compound & symmetry & system & theory & result \\
\hline
monoclinic Na$_3$UNp$_2$S$_6$ & C2/m, No. 12 & 300 K & ML-r²SCAN & isotope-pure lattice thermal conductivity (LTC) 3.13 W m-1 K-1 \\
MgZnSn2As2P2 & C2 & - & ML-r2SCAN+rVV10 & directionally averaged lattice thermal conductivity κ$_l$ at room temperature for a monoisotopic composition (Peierls–Boltzmann equation, r2SCAN) 15.5 W m-1 K-1 \\
monoclinic Bi$_2$O$_2$(O$_2$) & P2$_1$, No. 4 & - & ML-r²SCAN & directionally averaged lattice thermal conductivity κ$_l$ at room temperature for a monoisotopic composition (Peierls–Boltzmann equation, r2SCAN) 2.87 W m-1 K-1 \\
K2PdBrCl3 & P212121 & at 300 K & ML-r2SCAN+rVV10 & isotope-pure lattice thermal conductivity (LTC) 0.53 W m-1 K-1 \\
Ra2SI2 & P-3m1 & - & ML-r2SCAN+rVV10 & directionally averaged lattice thermal conductivity κ$_l$ at room temperature for a monoisotopic composition (Peierls–Boltzmann equation, r2SCAN) 1.20 W m-1 K-1 \\
monoclinic RbLiCd$_3$O$_4$ & Cm, No. 8 & - & ML-r2SCAN+rVV10 & directionally averaged lattice thermal conductivity κ$_l$ at room temperature for a monoisotopic composition (Peierls–Boltzmann equation, r2SCAN) 1.79 W m-1 K-1 \\
LaB2O4F & P-1 & at 300 K & ML-r²SCAN & isotope-pure lattice thermal conductivity (LTC) 3.5 W m-1 K-1 \\
InHgGeBi2PSe6 & Pmn21 & - & ML-r2SCAN+rVV10 & directionally averaged lattice thermal conductivity κ$_l$ at room temperature for a monoisotopic composition (Peierls–Boltzmann equation, r2SCAN) 0.54 W m-1 K-1 \\